These notes report only estimates from a machine-learned model of what the named methods would give, not calculations or measurements. Some random noise has been added.

This section concerns the 1NN complex of a single La atom replacing Zr with one Sb atom in place of a host O atom in ZrO2, whose pair stabilization energy (energy saved by combining two neutral defects into a neutral complex) in ML-predicted HSE06 is about 1.6 eV.
According to ML-predicted HSE06, the pair binding strength (energy by which the neutral pair lies below its separate neutral constituents) for Sr on the Si sublattice as a nearest neighbour of one Pd atom in place of a host Ge atom in SiGe, ordered as zinc blende (the real alloy is random) equals about 2.0 eV.
The pairwise binding energy for the 1NN complex of the H_i defect with substitutional Sb on the As site in zinc-blende BAs (remark: all defects neutral), according to ML-predicted HSE06, is 0.57 eV.
With the ML-predicted HSE06 functional, the binding energy (neutral pair relative to its separate neutral parts, positive if bound) for a single Ru atom replacing Y directly beside the O vacancy in Y2O3 (Ia-3) works out to 0.9 eV.
With exchange and correlation described by ML-predicted r2SCAN, the interface segregation energy for Ag at an interstitial site at the plane of contact between amorphous Hf0.9Si0.1O1.45N0.36 and SiGe(001) (remark: an idealized interface; a learned potential made the glass) is -1.5 eV.
